Machine-learning estimates, not calculations

With ML-predicted r2SCAN+rVV10, we obtain for rhombohedral Ni3S2(21-31) on top of D019 Ti3Al(10-10) a work of separation of 3.4 J m-2.

Calculations on cubic Cu3TaS4(100) on top of t-HfO2(001) with ML-predicted r2SCAN+rVV10 yield a work of separation of 0.66 J m-2.

Calculations on orthorhombic OsAs2(010) on top of α-CaF2(110) with ML-predicted r2SCAN+rVV10 yield a work of separation of 0.42 J m-2.

With ML-predicted r2SCAN+rVV10, we obtain for hexagonal MoN(11-20) on top of tetragonal CuAl2(211) a work of separation of 2.94 J m-2.

Calculations on hexagonal Sm(0001) on top of orthorhombic MoGe2(001) with ML-predicted r2SCAN+rVV10 yield a work of separation of 3.49 J m-2.

With ML-predicted r2SCAN+rVV10, we obtain for chalcopyrite CuAlTe2(001) on top of cubic PbS(110) a work of separation of 0.46 J m-2.

Calculations on tetragonal BaSrTi2O6(110) [perovskite (100)] on top of B1 LiH(100) with ML-predicted r2SCAN+rVV10 yield a work of separation of 1.6 J m-2.

Calculations on P63/mmc Lu(10-10) on Cmcm YGe3(021) with ML-predicted r2SCAN+rVV10 yield a work of separation of 2.74 J m-2.

Calculations on C49 ZrSi2(021) on top of α-Ga(111) with ML-predicted r2SCAN+rVV10 yield a work of separation of 1.78 J m-2.

Calculations on orthorhombic Pd7Se4(110) on top of hexagonal Ta2GaC(0001) with ML-predicted r2SCAN+rVV10 yield a work of separation of 4.09 J m-2.

With ML-predicted r2SCAN+rVV10, we obtain for hexagonal GaN(11-20) on top of orthorhombic Bi2GeO5(110) a work of separation of 0.91 J m-2.

With ML-predicted r2SCAN+rVV10, we obtain for tetragonal Y2BiO2(103) on top of β-DyH2(110) a work of separation of 1.18 J m-2.

With ML-predicted r2SCAN+rVV10, we obtain for orthorhombic Sr2Ge(100) on top of antifluorite Be2C(111) a work of separation of 0.58 J m-2.

With ML-predicted r2SCAN+rVV10, we obtain for cubic FeCo(110) on top of hexagonal Hf5Si3(10-10) a work of separation of 4.67 J m-2.

With ML-predicted r2SCAN+rVV10, we obtain for orthorhombic Pt2Ge3(100) on top of body-centered cubic Li(110) a work of separation of 2.38 J m-2.

Calculations on Fm-3m Rh(100) on P42/n Zr3Ge(100) with ML-predicted r2SCAN+rVV10 yield a work of separation of 5.18 J m-2.

With ML-predicted r2SCAN+rVV10, we obtain for the Hf(0001)–Al-ended Ti2AlN(0001) interface (remark: this method has passed no lab check, and failed one on pairs that react) a work of separation of 3.61 J m-2.

Calculations on cubic TiC(100) on top of CsCl-type HoRh(111) with ML-predicted r2SCAN+rVV10 yield a work of separation of 2.69 J m-2.

Calculations on C11b TaNi2(001) on top of cubic TmMg(110) with ML-predicted r2SCAN+rVV10 yield a work of separation of 3.86 J m-2.

With ML-predicted r2SCAN+rVV10, we obtain for orthorhombic Cu3Sn(001) on top of cubic YB6(110) a work of separation of 1.83 J m-2.

Calculations on monoclinic HfTe3(001) on top of hexagonal Pd2Ge(10-10) with ML-predicted r2SCAN+rVV10 yield a work of separation of 1.09 J m-2.

With ML-predicted r2SCAN+rVV10, we obtain for hexagonal YGa2(11-20) on top of tetragonal Nb4N5(100) a work of separation of 2.48 J m-2.

With ML-predicted r2SCAN+rVV10, we obtain for B2 TmTl(110) on top of cubic Fe(100) a work of separation of 2.85 J m-2.

With ML-predicted r2SCAN+rVV10, we obtain for cubic ZrB12(100) on top of normal spinel MgIn2S4(100) (remark: this method failed a lab check: work of separation) a work of separation of 1.5 J m-2.